Neural-network predictions for possibly hypothetical materials (not simulated directly)

Crystal; Symmetry; Method; Bulk modulus K [GPa]
Mn8Zr3Sc; Cm; ML-DFT-r2SCAN; 72